Estimates, from a fitted model

Columns: ML-estimated enthalpy of formation [eV/atom]; ML-estimated linear coefficient of thermal expansion [10⁻⁶ K⁻¹]; ML-estimated volume per atom [Å³]; ML-estimated highest phonon frequency [cm⁻¹]
SmTi₃ (space group Pm-3m), 0.01, 10, 20.7, 233
HfAl₀.₉₃Zn₂.₀₇, -0.40, 13, 16.37, 286
K₂BH₅, -0.35, 37, 14.45, 2346
ScTc₂Br₈Cl₃, -1.06, 25, 29.7, 386
InZn₃, -0.02, 28, 17.54, 172
MgAl₂Ge, -0.12, 19, 18.49, 315
K₇O, -0.44, 56, 58.1, 210
K₂GeCl₆, -1.63, 38, 26.1, 349
KLuGeH₂O₅, -2.26, 13, 12.41, 2063
RbH₂ClO, -1.49, 34, 18.12, 2388
CaO₂, -2.26, 17, 12.15, 897
La₉Ni (space group Cmmm), -0.12, 11, 34.8, 134
MnF₄, -2.33, 23, 12.35, 692
TbOF, -4.21, 13, 13.45, 495
HfIr, -0.98, 8, 17.24, 135
HfAl₆Fe₉Si₁₀, -0.42, 11, 12.63, 502
Ru₂.₈₀₁₇Br₀.₀₂₈₃S₄, -0.54, 10, 15.47, 435
AuBr₂₂Cs₇Fe₄, -1.29, 34, 33.2, 254
K₂Pb₃SeBr₂O₅, -1.38, 29, 22.6, 717
Lu2Ge2Se7, -1.08, 9, 25.8, 295
Cs2KYCl6, -2.51, 32, 34.2, 288
Ba₃Na₂Cl₈, -2.70, 33, 28.3, 216
HoMg₃, -0.11, 19, 24.2, 245
SrSe2, -1.54, 17, 28.1, 239
CoCl₃, -0.87, 24, 21.5, 382
Ti₀.₉₆Nb₀.₀₄O₂, -3.26, 7.4, 10.77, 828
GdIO, -2.96, 17, 24.6, 482
CoTe6Rh4O19, -1.12, 11, 13.71, 775
Zr₈Al, -0.17, 8, 22.3, 242
Al₂SnH₂O₄, -2.14, 10, 12.36, 2156
SmOI, -2.99, 18, 24.8, 464
Cs₈AgPd₃ICl₂₀, -1.46, 39, 31.3, 345